Machine-learning estimates, not calculations

crystal; symmetry; case; method; result
4H-SiC; -; nearest-neighbour pair of the Ga_Si substitutional defect and one Na atom in an interstitial position; surrogate HSE06; association energy for Ga_Si(-1) + Na_i(+1) → Ga_Si–Na_i(0) 0.67 eV
InGaZnO4; P2/m; 1NN complex of the F_i defect with Ca on the Ga sublattice, an ordered alloy; estimated HSE06; binding energy (positive if they attract) (Fermi level at mid-gap) 0.24 eV
monoclinic HfO2; P21/c; silicon atom occupying an oxygen site next to a hydrogen atom at an interstitial site; ML-estimated HSE06; binding energy of the neutral pair 3.45 eV
monoclinic ZrO2; -; 1NN complex of La at a site normally held by Zr with a single Ba atom replacing Zr; surrogate HSE06; binding energy of the pair in charge state +1 0.44 eV